Machine-learning estimates, not calculations

Crystal, Theory, Remark, Work of separation [J/m²]
cubic Pt(110) covered by cubic SrHg(110), surrogate r2SCAN+rVV10, -, 3.61
hexagonal Os(0001) covered by cubic Fe4N(111), surrogate r2SCAN+rVV10, -, 5.98
trigonal CaMg2Sb2(0001) covered by cubic Fe4N(111), surrogate r2SCAN+rVV10, this method failed a lab check: work of separation, 1.72
P63mc MoN(11-20) on Cmc21 BaMgF4(010), surrogate r2SCAN+rVV10, this method failed a lab check: work of separation, 0.83
orthorhombic AuSn4(001) covered by cubic ThN(111), surrogate r2SCAN+rVV10, -, 2.44
cubic Ag(111) covered by trigonal Ti3O(0001), surrogate r2SCAN+rVV10, -, 3.55
tetragonal CdSnAs2(110) covered by tetragonal InBi(102), surrogate r2SCAN+rVV10, this method failed a lab check: work of separation, 0.59
I4/mmm NbGa3(001) on Fm-3m PtIn2(111), surrogate r2SCAN+rVV10, -, 1.83
orthorhombic HfSi(001) covered by tetragonal Mo2N(100), surrogate r2SCAN+rVV10, -, 3.03
orthorhombic TaNi3(010) covered by cubic Cu3Au(111), surrogate r2SCAN+rVV10, -, 3.71
trigonal PtSe2(0001) covered by hexagonal NbAu2(11-20), surrogate r2SCAN+rVV10, -, 1.33
cubic LaPd3(100) covered by hexagonal TaS2(0001), surrogate r2SCAN+rVV10, -, 2.09
cubic NaBr(110) covered by tetragonal Y2BiO2(001), surrogate r2SCAN+rVV10, this method failed a lab check: work of separation, 0.67
orthorhombic GeSe(100) covered by rhombohedral YOF(01-12), surrogate r2SCAN+rVV10, -, 0.51
cubic Li2Se(110) covered by cubic YB12(110), surrogate r2SCAN+rVV10, this method failed a lab check: work of separation, 1.29
Cd(0001) coating on ZrN(110), surrogate r2SCAN+rVV10, "this method has passed no lab check, and failed one on pairs that react", 2.01
monoclinic Nb2O5(111) covered by monoclinic TaS3(10-1), surrogate r2SCAN+rVV10, this method failed a lab check: work of separation, 0.31
hexagonal AgCoO2(10-10) covered by cubic SrTl(110), surrogate r2SCAN+rVV10, this method failed a lab check: work of separation, 1.57
orthorhombic SrCaSi(100) covered by hexagonal Zn(0001), surrogate r2SCAN+rVV10, this method failed a lab check: work of separation, 1.3
cubic CuAu3(100) covered by cubic NbC(100), surrogate r2SCAN+rVV10, -, 2.26
Pn-3m Cu2O(110) on F-43m GaSb(110), surrogate r2SCAN+rVV10, -, 1.04
Ir(001) coating on Sn-terminated Ti2SnC(0001), surrogate r2SCAN+rVV10, "this method has passed no lab check, and failed one on pairs that react", 4.27
tetragonal ThOS(001) covered by rhombohedral NaTmS2(10-14), surrogate r2SCAN+rVV10, -, 1
orthorhombic Cr3C(011) covered by cubic LaZn(100), surrogate r2SCAN+rVV10, -, 3.42
cubic ScNiBi(110) covered by cubic GeTe(110), surrogate r2SCAN+rVV10, -, 1.66
hexagonal Zr5Al3C(10-11) covered by rhombohedral Ni3S2(21-31), surrogate r2SCAN+rVV10, -, 2.96
Pm-3n Nb3Au(100) on R-3m Sb2Te3(0001), surrogate r2SCAN+rVV10, this method failed a lab check: work of separation, 2.37
rhombohedral YOF(01-12) covered by hexagonal Cr2AlC(0001), surrogate r2SCAN+rVV10, this method failed a lab check: work of separation, 1.45
orthorhombic Ca3VN3(010) covered by cubic Li(110), surrogate r2SCAN+rVV10, this method failed a lab check: work of separation, 0.93
Pm-3m LiTl(100) on I41/amd TbVO4(110), surrogate r2SCAN+rVV10, this method failed a lab check: work of separation, 1.45
P-3m1 ZrS2(0001) on I4/mmm Ca4P2O(001), surrogate r2SCAN+rVV10, -, 0.6
rhombohedral PtTe(0001) covered by tetragonal Ta2Si(211), surrogate r2SCAN+rVV10, -, 1.72